Estimated by a model fitted to DFT

Q: What does ML-estimated r2SCAN+rVV10 give for Cmcm NbB(010) on Pnma LaScO3(100) (remark: this method failed a lab check: work of separation)?
A: The separation work is 2.44 J/m2.

Task: estimate the ML-estimated r2SCAN+rVV10 result for Pm-3n V3Ge(110) on Pm-3m LaCd(111).
Answer: separation work 2.91 J/m2

Task: estimate the ML-estimated r2SCAN+rVV10 result for YGa$_{2}$(0001) deposited on V$_{2}$B$_{3}$(010).
Answer: separation work 3.28 J/m2

Q: What does ML-estimated r2SCAN+rVV10 give for P6/mmm LaGa2(0001) on P63/mmc AuSn(0001)?
A: The separation work is 3.1 J/m2.

Q: What does ML-estimated r2SCAN+rVV10 give for orthorhombic BaTiO$_{3}$(100) deposited on cubic CsPbBr$_{3}$(100)?
A: The separation work is 1.06 J/m2.

Q: What does ML-estimated r2SCAN+rVV10 give for In(101) deposited on MoP(10$\bar{1}$0)?
A: The separation work is 1.44 J/m2.

Task: estimate the ML-estimated r2SCAN+rVV10 result for P-3m1 Sb2Te(0001) on R-3m Bi2Te3(0001) (remark: this method failed a lab check: work of separation).
Answer: separation work 0.37 J/m2

Q: What does ML-estimated r2SCAN+rVV10 give for YPt$_{3}$(110) deposited on orthorhombic CsPbBr$_{3}$(010) (remark: this method failed a lab check: work of separation)?
A: The separation work is 1.45 J/m2.

Q: What does ML-estimated r2SCAN+rVV10 give for hexagonal C(0001) deposited on ThNi$_{2}$(10$\bar{1}$0)?
A: The separation work is 1.08 J/m2.

Task: estimate the ML-estimated r2SCAN+rVV10 result for P63/m Nb3S4(10-10) on Fm-3m KBr(100) (remark: this method failed a lab check: work of separation).
Answer: separation work 0.8 J/m2

Task: estimate the ML-estimated r2SCAN+rVV10 result for Fe(110)/monoclinic tungsten trioxide-structured WO$_{3}$($\bar{1}$01) (remark: this method failed a lab check: a work of adhesion's change between two substrates).
Answer: ideal work of separation (W$_{sep}$) 1.31 J/m2

Task: estimate the ML-estimated r2SCAN+rVV10 result for Pm-3m LaPd3(110) on I-42d CuInSe2(101) (remark: this method failed a lab check: work of separation).
Answer: separation work 1.94 J/m2

Task: estimate the ML-estimated r2SCAN+rVV10 result for TiAl(110) deposited on SrGa$_{4}$(101).
Answer: separation work 2.32 J/m2

Task: estimate the ML-estimated r2SCAN+rVV10 result for P-6m2 MoP(10-11) on P21/c As2S3(010) (remark: this method failed a lab check: work of separation).
Answer: separation work 1.24 J/m2

Q: What does ML-estimated r2SCAN+rVV10 give for Y$_{3}$Ge$_{5}$(011) deposited on Cr$_{5}$B$_{3}$(101)?
A: The separation work is 3.53 J/m2.

Task: estimate the ML-estimated r2SCAN+rVV10 result for LaMg(111) deposited on SrCaGe(001) (remark: this method failed a lab check: work of separation).
Answer: separation work 1.16 J/m2

Task: estimate the ML-estimated r2SCAN+rVV10 result for Ti$_{3}$AlN(110) deposited on ZrOS(110) (remark: this method failed a lab check: work of separation).
Answer: separation work 2.87 J/m2

Q: What does ML-estimated r2SCAN+rVV10 give for TbZn(110) deposited on TiSi$_{2}$(021) [Cmcm]?
A: The separation work is 2.76 J/m2.

Q: What does ML-estimated r2SCAN+rVV10 give for Li(110)/Zr-terminated orthorhombic perovskite-structured CaZrO$_{3}$(010) (remark: this method failed a lab check: a work of adhesion's change between two substrates)?
A: The ideal work of separation (W$_{sep}$) is 1.19 J/m2.

Q: What does ML-estimated r2SCAN+rVV10 give for Nb$_{3}$Sn(110) deposited on Cu$_{2}$SnTe$_{3}$(010)?
A: The separation work is 2.56 J/m2.

Q: What does ML-estimated r2SCAN+rVV10 give for Zr$_{5}$Te$_{4}$(100) deposited on c-BN(110) (remark: this method failed a lab check: work of separation)?
A: The separation work is 0.57 J/m2.

Q: What does ML-estimated r2SCAN+rVV10 give for MgTe(10$\bar{1}$0) deposited on Mg$_{2}$PN$_{3}$(100)?
A: The separation work is 0.61 J/m2.

Task: estimate the ML-estimated r2SCAN+rVV10 result for Rh$_{2}$P(111) deposited on SiGe(110) (remark: this method failed a lab check: work of separation).
Answer: separation work 2.53 J/m2

Task: estimate the ML-estimated r2SCAN+rVV10 result for Dy(10$\bar{1}$0) deposited on Ac(100).
Answer: separation work 1.53 J/m2

Q: What does ML-estimated r2SCAN+rVV10 give for Mo$_{3}$Te$_{4}$(11$\bar{2}$0) deposited on Cu$_{6}$Sn$_{5}$(100)?
A: The separation work is 1.03 J/m2.

Task: estimate the ML-estimated r2SCAN+rVV10 result for ThTe(111) deposited on Nb$_{3}$S$_{4}$(10$\bar{1}$0).
Answer: separation work 2.15 J/m2

Task: estimate the ML-estimated r2SCAN+rVV10 result for P6/mmm YB2(11-20) on P4/mmm Ba2Nb5O9(001).
Answer: separation work 1.84 J/m2

Q: What does ML-estimated r2SCAN+rVV10 give for Ta(110) on BiOCl(001) (matlockite structure) (remark: this method failed a lab check: a work of adhesion's change between two substrates)?
A: The ideal work of separation (W$_{sep}$) is 0.72 J/m2.

Q: What does ML-estimated r2SCAN+rVV10 give for MgTiO$_{3}$(01$\bar{1}$2) deposited on BaF$_{2}$(111)?
A: The separation work is 1.08 J/m2.

Q: What does ML-estimated r2SCAN+rVV10 give for TbMg(100) deposited on Na$_{3}$OCl(100) (remark: this method failed a lab check: work of separation)?
A: The separation work is 2.04 J/m2.

Task: estimate the ML-estimated r2SCAN+rVV10 result for Pm-3m PaIr3(111) on R-3m Bi3Se4(0001).
Answer: separation work 2.1 J/m2

Task: estimate the ML-estimated r2SCAN+rVV10 result for P63/mmc Sm(0001) on Fm-3m K2PdCl6(111) (remark: this method failed a lab check: work of separation).
Answer: separation work 2.64 J/m2